All results below come from a machine-learned surrogate that estimates what the named method would give; none is a calculation or measurement. Some random noise has been added.

If ML-estimated HSE06 is used for In on the Ge sublattice paired with Pt at an interstitial site at nearest-neighbour distance in germanium, the resulting binding energy (drop in energy from two distant neutral defects to one neutral pair) is about 1.00 eV.
For the neutral binding energy (referenced to the two isolated neutral defects, positive if pairing is favoured) of Pd occupying one Si site in the first coordination shell of a single F interstitial in SiGe, ordered as zinc blende (the real alloy is random), ML-estimated HSE06 yields 1.1 eV.
We consider substitutional H as a nearest neighbour of As on the Ge sublattice in germanium (remark: all defects neutral), for which the ML-estimated HSE06 defect-defect binding energy is 1.2 eV.
According to ML-estimated HSE06, the interstitial binding energy (relative to the existing neutral cluster and a distant neutral interstitial, positive if bound) for silicon containing a single Fe interstitial attached to the vacancy-centred In2V cluster equals 2.2 eV.
